Machine-learning estimates, not calculations

ML-estimated r²SCAN+rVV10 predicts that a MoP(0001)/perovskite CaSnO3(100) junction (remark: this method failed a lab check: work of separation) has a work of separation of 3.1 J/m².

ML-estimated r²SCAN+rVV10 predicts that an YPd3(100)/Lu(10-10) junction has a work of separation of 4.33 J/m².

ML-estimated r²SCAN+rVV10 gives a Mg2PN3(100)/Mg2Sn(111) junction a work of separation of 0.93 J/m².

ML-estimated r²SCAN+rVV10 gives I4/mcm Zr2Ni(101) on Cmcm HfSi2(010) a work of separation of 4.18 J/m².